Estimates from a network trained on simulations for materials that may not exist.

We ran ML-r2SCAN on Mg$_3$Pd$_4$Zr (I4/mmm, tetragonal) and found that its imaginary dielectric function ε$_2$ (interband only) at 0.75 eV is 45. We ran ML-r2SCAN on Mg$_4$PdSb (C2/c, monoclinic) and found that its imaginary dielectric function ε$_2$ (interband only) at 0.75 eV is 42. When Ca$_2$NiPd$_2$ (Immm, orthorhombic) is calculated with ML-r2SCAN, the imaginary dielectric function ε$_2$ (interband only) at 0.75 eV is 36. When Ag$_6$CaCu$_6$ (Immm, orthorhombic) is calculated with ML-r2SCAN, the imaginary dielectric function ε$_2$ (interband only) at 0.75 eV is 58. When FeMnNb$_4$V$_6$ (P6$_3$/mmc, hexagonal) is calculated with ML-r2SCAN, the imaginary dielectric function ε$_2$ (interband only) at 0.75 eV is 67. When Pu3Se5 (C2/m) is calculated with ML-r2SCAN+rVV10, the imaginary dielectric function ε$_2$ (interband only) at 0.75 eV is 7. When CoSbS2 (R-3m) is calculated with ML-r2SCAN, the imaginary dielectric function ε$_2$ (interband only) at 0.75 eV is 7. We ran ML-r2SCAN on Ag$_2$Rb$_2$Zn (Immm, orthorhombic) and found that its imaginary dielectric function ε$_2$ (interband only) at 0.75 eV is 21. We ran ML-r2SCAN on AsInLa$_6$ (P4/mmm, tetragonal) and found that its imaginary dielectric function ε$_2$ (interband only) at 0.75 eV is 54. When YRh4Bi (F-43m) is calculated with ML-r2SCAN, the imaginary dielectric function ε$_2$ (interband only) at 0.75 eV is 70. We ran ML-r2SCAN on Zr5Zn3 (P4/mmm) and found that its imaginary dielectric function ε$_2$ (interband only) at 0.75 eV is 38. We ran ML-r2SCAN on Ga$_3$Rh$_4$Sr$_2$ (Cmce, orthorhombic) and found that its imaginary dielectric function ε$_2$ (interband only) at 0.75 eV is 51. We ran ML-r2SCAN on Ge$_2$LaPt (Cmcm, orthorhombic) and found that its imaginary dielectric function ε$_2$ (interband only) at 0.75 eV is 32. When AlSi$_3$Sr$_3$ (C2/m, monoclinic) is calculated with ML-r2SCAN, the imaginary dielectric function ε$_2$ (interband only) at 0.75 eV is 17. When AlMg$_2$Pt$_2$ (C2/c, monoclinic) is calculated with ML-r2SCAN, the imaginary dielectric function ε$_2$ (interband only) at 0.75 eV is 53. We ran ML-r2SCAN on CuLa$_2$Pd$_2$ (Immm, orthorhombic) and found that its imaginary dielectric function ε$_2$ (interband only) at 0.75 eV is 43.